At the ML-r2SCAN meta-GGA level, Y5Zn2In (space group I4/mcm) shows a B0 of 56 GPa.
According to ML-r2SCAN meta-GGA, Gd2BeSi4O12 (space group Ibam, #72) has a B0 of 132 GPa.
At the ML-r2SCAN meta-GGA level, Yb4Na4Fe3H22 (space group P-43m) shows a B0 of 56 GPa.
According to ML-r2SCAN meta-GGA, Sc7P3C2 (space group Cmmm, #65) has a B0 of 110 GPa.
At the ML-r2SCAN meta-GGA level, Sr6Y2Al4O15 (space group P2/c, #13) shows a B0 of 105 GPa.
According to ML-r2SCAN meta-GGA, SrYAuZn (space group P4mm, #99) has a B0 of 51.3 GPa.
According to ML-r²SCAN+rVV10, HfSn6O8 (space group Cc, #9) has a B0 of 33.4 GPa.
At the ML-r2SCAN meta-GGA level, CaPrFeMoO6 (space group P21) shows a B0 of 176 GPa.